Calculated results with some random noise added

Crystal; System; Method; Binding energy (positive if they attract) (Sc_Al(0) + Y_Al(0) + e⁻ → Sc_Al–Y_Al(-1)) [eV]
wurtzite AlN; Y on the Al sublattice immediately neighbouring a single Sc atom replacing Al; approximate HSE06; 0.42